Learned estimates of DFT results for possibly hypothetical materials (not first-principles results).

ML-r²SCAN run on V3Fe4Zn in Im-3m (remark: without LO-TO splitting) finished: highest-frequency Γ mode without LO–TO splitting = 287 cm-1
ML-r²SCAN run on Fe2SnO4F2 in Pnma (remark: without LO-TO splitting) finished: highest-frequency Γ mode without LO–TO splitting = 771 cm-1
ML-r2SCANh run on LaWO4 in P21/c (remark: without LO-TO splitting) finished: highest-frequency Γ mode without LO–TO splitting = 828 cm-1
ML-r²SCAN run on Pt5Ga3 in Fddd (remark: without LO-TO splitting) finished: highest-frequency Γ mode without LO–TO splitting = 244 cm-1
ML-r²SCAN run on Ba2Ti2GeO8 in P1 (remark: without LO-TO splitting) finished: highest-frequency Γ mode without LO–TO splitting = 875 cm-1
ML-r²SCAN run on Ni6InAs in P4/mmm (remark: without LO-TO splitting) finished: highest-frequency Γ mode without LO–TO splitting = 292 cm-1
ML-r2SCAN+rVV10 run on La4Mg3Ga2Rh in C2/m (remark: without LO-TO splitting) finished: highest-frequency Γ mode without LO–TO splitting = 244 cm-1
ML-r2SCAN+U run on Sc2O(SO4)2 in C2/m (remark: without LO-TO splitting) finished: highest-frequency Γ mode without LO–TO splitting = 1275 cm-1
ML-r²SCAN run on Hf2TiBiH6Ir2 in Fm-3m (remark: without LO-TO splitting) finished: highest-frequency Γ mode without LO–TO splitting = 1558 cm-1
ML-r²SCAN run on CsNa2H3F6 in Fdd2 (remark: without LO-TO splitting) finished: highest-frequency Γ mode without LO–TO splitting = 2316 cm-1
ML-r2SCAN+U run on Ca2WMoO6 in C2/m (remark: without LO-TO splitting) finished: highest-frequency Γ mode without LO–TO splitting = 779 cm-1
ML-r2SCAN0 run on Be3Lu4O9 in R32 (remark: without LO-TO splitting) finished: highest-frequency Γ mode without LO–TO splitting = 994 cm-1